Estimates, from a fitted model

For each compound: ML-estimated band gap [eV]; ML-estimated atomic volume [Å³]; ML-estimated thermal conductivity [W/(m K)]; ML-estimated bulk modulus B [GPa]
Cd6O5F2: 2.93, 13.7, 3.99, 117
ZnS0.07Se0.93: 2.65, 23, 7.2, 66
PbTe0.45Se0.2625O0.0875S0.2: 0.42, 29, 0.76, 44.5
Er2Al3P5: 1.56, 21, 4.66, 83
Li5(PO4)Se: 5.49, 11.4, 2.21, 58
VSnO5: 2.81, 15.1, 5.9, 53
Ag4PdS3: 1.02, 18.9, 0.497, 59
CeTlSe4: 1.21, 28, 0.74, 33.7